Rough figures, taken from calculations and perturbed at random

* θ-Al2O3, Sn substituting Al and migrating via a Al vacancy in charge state -2: approximate HSE06 (remark: The r2SCAN search in the smaller supercell gave a path whose top lies 0.3 eV above this path's highest saddle in that same cell) migration energy (along [0 1 0]) 3.41 eV
* ZnSe in F-43m, Ge on interstitial sites with charge 0, zinc-blende: approximate r2SCAN rate-limiting migration barrier (in all three dimensions) 0.57 eV
* wurtzite ZnO, diffusing Ni interstitials, q = +2, unpaired electrons: 2: approximate HSE06 migration energy (within the (0 0 1) plane) 1.48 eV
* SiC in F-43m, Se_Si-V_Si pair carrying total charge 0, 3C, unpaired electrons: 2: approximate HSE06 (remark: In r2SCAN the search met a form with two or more host atoms on other elements' sites, 1.6 eV under the path's top) migration enthalpy (in all three dimensions) 5 eV
* zinc-blende InP, Al interstitial in charge state +1: approximate r2SCAN diffusion barrier (in all three dimensions) 0.98 eV